Calculated results with some random noise added

| compound | symmetry | system | theory | remark | result |
|---|---|---|---|---|---|
| polar orthorhombic HfO2 | Pca21 | 1NN complex of F substituting for O with Al at a site normally held by Hf | approximate HSE06 | the host may rearrange around Al_Hf–F_O(+2); the host may rearrange around Al_Hf(+1) | equilibrium binding energy at the host's own trapped hole's level 0.3 eV |
| monoclinic ZrO2 | - | substitutional fluorine on the oxygen sublattice next to gallium at a zirconium site | approximate HSE06 | - | pair binding energy (F_O(+1) + Ga_Zr(0) → F_O–Ga_Zr(+1)) -0.08 eV |
| α-Al2O3 | - | Zr at an Al site | approximate HSE06 | - | +1/0 level relative to the VBM 6.17 eV |
| HfZrO4 | Pc | nearest-neighbour pair of Y on the Zr sublattice and the Al_Zr substitutional defect, an ordered alloy | approximate HSE06 | - | charge-neutral pair binding energy 1.39 eV |